The following values are all machine-learning estimates of the named functional's results, rather than calculations or measurements. Some random noise has been added.

Density functional theory with estimated HSE06 puts the binding energy (neutral pair relative to its separate neutral parts, positive if bound) for a complex of interstitial vanadium and Pt on the Si sublattice at nearest-neighbour separation in silicon at about 1.62 eV.
The estimated HSE06 prediction for the pair binding strength (energy by which the neutral pair lies below its separate neutral constituents) of a single Br atom replacing O and Bi substituting for In side by side in In2O3 is 0.0 eV.
The predicted relaxed interfacial work of separation for a film of Ir(001) on rutile-type IrO2(110) with S at 3.8 atoms per nm² at the interface (remark: not checked against measurements), using estimated r2SCAN, is 0.6 J/m2.
When substitutional Co on the Ga site and the Hf_i defect in adjacent positions in the GaP (F-43m) lattice is treated with estimated HSE06, the neutral-pair binding energy is about 2.0 eV.
Estimated pairing energy (isolated neutral defects minus neutral pair, positive if bound) for the 1NN complex of the Ru-on-Si substitution with Se at a site normally held by Si in SiGe, ordered as zinc blende (the real alloy is random) (estimated HSE06): about 1.4 eV.
Evaluating the energy of segregation (dopant at the optimal interface site minus dopant in the semiconductor) for the Te-on-Si substitution sitting between the Ni3Ge (Cu3Au type) film and the Si(111) surface (remark: an idealized interface) with estimated r2SCAN gives -1.7 eV.
Q: What is the estimated r2SCAN dopant segregation energy (positive if the dopant prefers the semiconductor interior to every interface site) for an extra Sc atom between lattice sites at the interface of Zn on Si(001) (remark: an idealized interface)? A: about -2.6 eV.
Property: interstitial detachment energy (cost of moving the added interstitial far from the cluster, all species neutral); system: an extra Hf atom between lattice sites attached to a single BiV defect in germanium; estimated HSE06 value: about 2.4 eV.
For a complex of one vacancy and two Sb on adjoining lattice sites in silicon, the total neutral-cluster binding energy expected from estimated HSE06 is 3.2 eV.
The pair binding energy (neutral charge states, negative if unbound) that estimated HSE06 assigns to a defect pair in SiGe, ordered as zinc blende (the real alloy is random) with one Ga atom in place of a host Ge atom next to the Cr interstitial is 1.8 eV.
Applied to Si (Fd-3m) containing Ta substituting for Si and one Mo atom in place of a host Si atom as nearest neighbours, estimated HSE06 gives the pairing energy (isolated neutral defects minus neutral pair, positive if bound) as 2.6 eV.
In the case of Si substituting for Al directly beside one Mo atom in place of a host Al atom in rhombohedral LaAlO3, the pairing energy (isolated neutral defects minus neutral pair, positive if bound) from estimated HSE06 is 0.1 eV.
For reference, the estimated HSE06 binding energy (neutral pair relative to its separate neutral parts, positive if bound) for a defect pair in SiGe with a single O atom replacing Si next to Ag at a site normally held by Si is 1.2 eV.
Property: segregation energy (best interface site versus semiconductor bulk, negative values favour pile-up); system: a substitutional As atom placed at the amorphous Ta0.8Zr0.2O2.4-on-SiGe3(001) interface (remark: an idealized interface; a learned potential made the glass); estimated r2SCAN value: -0.4 eV.
